Estimated by a model fitted to DFT

- Im-3m Mo(110) on Immm LiC(011): estimated r2SCAN+rVV10 (remark: this method failed a lab check: work of separation) work of separation 2.09 J/m²
- TmAu (110)/ZnGa₂O₄ (110) junction: estimated r2SCAN+rVV10 (remark: this method failed a lab check: work of separation) work of separation 2.54 J/m²
- P41212 SiO2(001) on Pbca HfO2(001): estimated r2SCAN+rVV10 work of separation 3.1 J/m²
- Ti₈C₅ (01-12)/TiRe (100) junction: estimated r2SCAN+rVV10 work of separation 6.44 J/m²
- rhombohedral LaAlO₃ (0001)/K₂Se (111) junction: estimated r2SCAN+rVV10 work of separation 0.82 J/m²
- Th₂N₂Te (103)/PbSe (110) junction: estimated r2SCAN+rVV10 work of separation 0.74 J/m²
- ZnSnSb₂ (110)/Mg₂Si (110) junction: estimated r2SCAN+rVV10 work of separation 1.49 J/m²
- Ti₅Te₄ (100)/Ba₃V₂O₈ (0001) junction: estimated r2SCAN+rVV10 (remark: this method failed a lab check: work of separation) work of separation 0.23 J/m²
- I4/mmm Pa(101) on Pnnm CuSe2(001): estimated r2SCAN+rVV10 work of separation 4.32 J/m²
- BaSiF₆ (11-20)/Te₂SO₇ (010) junction: estimated r2SCAN+rVV10 work of separation 0.19 J/m²
- YB₁₂ (110)/CoSi₂ (110) junction: estimated r2SCAN+rVV10 work of separation 3.97 J/m²
- TiGe₂ (010)/Cu₃Al (001) junction: estimated r2SCAN+rVV10 work of separation 2.27 J/m²